Estimates, from a fitted model

ML-estimated static relative permittivity
As2Co3O8 | 8.3
IN | 6.3
Ba2Tb0.7La0.3NbCe0.018O6.036 | 43.8
Ca2NiMoO6 | 18.6
Sc2HgI8 | 8.1
SrNd2(CuS3)2 | 17.5
K2Cd6O7 | 12.4
Bi0.13La0.87VO4 | 16.7